Estimated by a model fitted to DFT

NiAl(110) (Pm-3m) with a HgPo(100) (Fm-3m) overlayer
functional: ML-r2SCAN+rVV10
work of separation: 1.47 J/m²

MoS2(0001) (P63/mmc) with a WTe2(001) (Pmn21) overlayer
functional: ML-r2SCAN+rVV10
remark: this method failed a lab check: work of separation
work of separation: 0.28 J/m²

ZnGa2O4(100) (Fd-3m) with an AgBr(100) (Fm-3m) overlayer
functional: ML-r2SCAN+rVV10
work of separation: 0.87 J/m²

PtAl(100) (P213) with a Ni2B(110) (I4/mcm) overlayer
functional: ML-r2SCAN+rVV10
work of separation: 3.59 J/m²

SrCl2(111) (Fm-3m) with an Ir(111) (Fm-3m) overlayer
functional: ML-r2SCAN+rVV10
remark: this method failed a lab check: work of separation
work of separation: 0.63 J/m²

CdSe(110) (F-43m) with a Bi(01-12) (R-3m) overlayer
functional: ML-r2SCAN+rVV10
remark: this method failed a lab check: work of separation
work of separation: 0.32 J/m²

P63/mmc Sr(0001) on F-43m AlP(110)
functional: ML-r2SCAN+rVV10
remark: this method failed a lab check: work of separation
work of separation: 1.28 J/m²

Cmcm ZrSi2(010) on Pm-3m YPd3(100)
functional: ML-r2SCAN+rVV10
work of separation: 4.3 J/m²

CdTe(100) (F-43m) with a Co(100) (Fm-3m) overlayer
functional: ML-r2SCAN+rVV10
remark: this method failed a lab check: work of separation
work of separation: 1.71 J/m²

HfPdSn(110) (F-43m) with a WC(10-10) (P-6m2) overlayer
functional: ML-r2SCAN+rVV10
remark: this method failed a lab check: work of separation
work of separation: 3.47 J/m²

Pm-3m ZrRh3(111) on Fm-3m Co2MnSn(111)
functional: ML-r2SCAN+rVV10
work of separation: 4.32 J/m²

P63/mmc Zr(10-10) on P-6m2 InSe(0001)
functional: ML-r2SCAN+rVV10
remark: this method failed a lab check: work of separation
work of separation: 2.5 J/m²

Immm Ti3B4(001) on Pm-3m RuAl(110)
functional: ML-r2SCAN+rVV10
work of separation: 4.19 J/m²

Ta5B6(010) (Cmmm) with a Co(111) (Fm-3m) overlayer
functional: ML-r2SCAN+rVV10
work of separation: 5.76 J/m²

Fm-3m Al(100) on Cmcm LaRh(001)
functional: ML-r2SCAN+rVV10
work of separation: 2.69 J/m²

KDyS2(10-14) (R-3m) with a Zr5Ge3(10-10) (P63/mcm) overlayer
functional: ML-r2SCAN+rVV10
remark: this method failed a lab check: work of separation
work of separation: 1.57 J/m²

Ti2GaC(0001) (P63/mmc) with a WC(10-11) (P-6m2) overlayer
functional: ML-r2SCAN+rVV10
work of separation: 5.08 J/m²

Al2O3(11-23) (R-3c) with a Cu3Au(100) (Pm-3m) overlayer
functional: ML-r2SCAN+rVV10
remark: this method failed a lab check: work of separation
work of separation: 1.7 J/m²

Fm-3m TaN(100) on Pm-3m TiRe(111)
functional: ML-r2SCAN+rVV10
work of separation: 4.4 J/m²

RbCaF3(110) (Pm-3m) with a BaSrTi2O6(100) (I4mm) [perovskite (110)] overlayer
functional: ML-r2SCAN+rVV10
work of separation: 1.23 J/m²

TiIr3(111) (Pm-3m) with a Fe3Si(111) (Fm-3m) overlayer
functional: ML-r2SCAN+rVV10
work of separation: 4.67 J/m²

YSF(0001) (P63/mmc) with a Ru5Si3(010) (Pbam) overlayer
functional: ML-r2SCAN+rVV10
remark: this method failed a lab check: work of separation
work of separation: 0.77 J/m²

NiO(100) (Fm-3m) with a KLaS2(10-14) (R-3m) overlayer
functional: ML-r2SCAN+rVV10
work of separation: 0.77 J/m²

Fm-3m ZrB12(100) on P-3m1 BaMg2As2(0001)
functional: ML-r2SCAN+rVV10
remark: this method failed a lab check: work of separation
work of separation: 1.76 J/m²